Estimated by a model fitted to DFT

Formula	System	Method	Migration barrier [eV]
aluminum nitride	migration of the S_{N}–V_{N} pair, q=0	ML-DFT-r2SCAN	4.99